Machine-learning estimates, not calculations

Q: What does estimated r²SCAN+rVV10 give for LiCoO₂(101̄4) covered by TaO₂(110) (remark: this method failed a lab check: work of separation)?
A: The W_sep is 1.3 J/m2.

Task: estimate the estimated r²SCAN+rVV10 result for Zr₃Al₃C₅(0001) covered by Pt₃Te₄(0001).
Answer: W_sep 1.5 J/m2

Q: What does estimated r²SCAN+rVV10 give for LaB₆(111) covered by Tm(0001)?
A: The W_sep is 2.9 J/m2.

Q: What does estimated r²SCAN+rVV10 give for TiAl(001) covered by Y₃Ge₅(010)?
A: The W_sep is 3.2 J/m2.

Task: estimate the estimated r²SCAN+rVV10 result for Cu(001) on a Pd₂Si(101̄1) (Fe2P structure) substrate (remark: this method has passed no lab check, and failed one on pairs that react).
Answer: W_sep 2.7 J/m2

Task: estimate the estimated r²SCAN+rVV10 result for P63/mcm Sc5Si3(10-10) on P6/mmm LaZn5(10-10).
Answer: W_sep 2.6 J/m2

Task: estimate the estimated r²SCAN+rVV10 result for CdSiAs₂(101) covered by LaSe(100) (remark: this method failed a lab check: work of separation).
Answer: W_sep 1 J/m2

Q: What does estimated r²SCAN+rVV10 give for Fe₃Al(100) covered by TbAs(100)?
A: The W_sep is 3.1 J/m2.

Task: estimate the estimated r²SCAN+rVV10 result for R-3m La2GeI2(0001) on F-43m GaAs(110).
Answer: W_sep 0.2 J/m2

Task: estimate the estimated r²SCAN+rVV10 result for PbSe(110) covered by RbPrSe₂(101̄4).
Answer: W_sep 0.5 J/m2

Task: estimate the estimated r²SCAN+rVV10 result for Mo₂N(001) covered by RhSi(100).
Answer: W_sep 2.9 J/m2

Q: What does estimated r²SCAN+rVV10 give for Ba₂ZnN₂(101) covered by Cu(111) (remark: this method failed a lab check: work of separation)?
A: The W_sep is 0.8 J/m2.

Task: estimate the estimated r²SCAN+rVV10 result for ZrAl₃(101) covered by Nb(110).
Answer: W_sep 3.6 J/m2

Task: estimate the estimated r²SCAN+rVV10 result for Pnnm CuSe2(101) on Pnma YCuS2(100) (remark: this method failed a lab check: work of separation).
Answer: W_sep 0.4 J/m2

Q: What does estimated r²SCAN+rVV10 give for P42/mnm IrO2(110) on R-3m Ti5Al2C3(0001)?
A: The W_sep is 5.8 J/m2.

Q: What does estimated r²SCAN+rVV10 give for KBrO₃(112̄0) covered by K₂O(111)?
A: The W_sep is 0.5 J/m2.

Q: What does estimated r²SCAN+rVV10 give for ε-GaSe(0001) covered by Mg(101̄1) (remark: this method failed a lab check: work of separation)?
A: The W_sep is 0.3 J/m2.

Q: What does estimated r²SCAN+rVV10 give for Ge₂Sb₂Te₅(0001) covered by TiRe(100) (remark: this method failed a lab check: work of separation)?
A: The W_sep is 2.4 J/m2.

Task: estimate the estimated r²SCAN+rVV10 result for Si(110) covered by TaIr₃(111) (remark: this method failed a lab check: work of separation).
Answer: W_sep 4.1 J/m2

Q: What does estimated r²SCAN+rVV10 give for CuAu(101) on a LiYF₄(112) (scheelite structure) substrate (remark: this method failed a lab check: a work of adhesion's change between two substrates)?
A: The W_sep is 0.4 J/m2.

Q: What does estimated r²SCAN+rVV10 give for MoN(112̄0) covered by InBi(102)?
A: The W_sep is 1.7 J/m2.

Q: What does estimated r²SCAN+rVV10 give for monoclinic Ga₂O₃(100) covered by MnSe(100)?
A: The W_sep is 0.6 J/m2.

Task: estimate the estimated r²SCAN+rVV10 result for KLaS₂(101̄1) covered by RbLuO₂(101̄4).
Answer: W_sep 0.5 J/m2

Task: estimate the estimated r²SCAN+rVV10 result for KLaTe₂(0001) covered by Bi(0001) (remark: this method failed a lab check: work of separation).
Answer: W_sep 0.2 J/m2

Q: What does estimated r²SCAN+rVV10 give for Pb(111) on a Sr-terminated SrHfO₃(101) (orthorhombic perovskite structure) substrate (remark: this method failed a lab check: a work of adhesion's change between two substrates)?
A: The W_sep is 0.5 J/m2.

Task: estimate the estimated r²SCAN+rVV10 result for Immm Na2PtO2(001) on Fm-3m KCl(110).
Answer: W_sep 0.5 J/m2

Q: What does estimated r²SCAN+rVV10 give for Mg₃Sb₂(101̄1) covered by TmAu(111) (remark: this method failed a lab check: work of separation)?
A: The W_sep is 1.5 J/m2.

Q: What does estimated r²SCAN+rVV10 give for ZrSi(001) covered by LiPb(101̄1)?
A: The W_sep is 1.7 J/m2.

Task: estimate the estimated r²SCAN+rVV10 result for V₂C(110) covered by RuAl(100).
Answer: W_sep 6.4 J/m2

Q: What does estimated r²SCAN+rVV10 give for Pbcn W2C(101) on I-42d CuBSe2(101) (remark: this method failed a lab check: work of separation)?
A: The W_sep is 2.6 J/m2.

Task: estimate the estimated r²SCAN+rVV10 result for NiGe(001) covered by Co₂Si(100).
Answer: W_sep 3.6 J/m2

Q: What does estimated r²SCAN+rVV10 give for NbC(100) covered by Co₂Si(100)?
A: The W_sep is 4.2 J/m2.